Approximate values from a learned model for materials that may not exist (not first-principles results):

Formula; Space group; Method; Optical absorption per unit volume of a small spherical particle in water between 400 and 700 nm [μm²/μm³]
Sr2ZrO3; Immm, no. 71; ML-DFT-r2SCAN; 21.5
Ba4CoCu; I4/mmm, no. 139; ML-DFT-r2SCAN; 30.6
PrLaNiGe; R3m; ML-r2SCAN+rVV10; 17.7
Pt2S3Mn4; C2/m; ML-DFT-r2SCAN; 14.8
NbPt9Zn2; P4/mmm; ML-DFT-r2SCAN; 9.1
BaMg2Ga2Sn2Pd3; Cmcm; ML-DFT-r2SCAN; 20.0
Ti2BAu; P4mm, no. 99; ML-DFT-r2SCAN; 15.1
Cu5Pd6Zn; Cmmm, no. 65; ML-DFT-r2SCAN; 19.2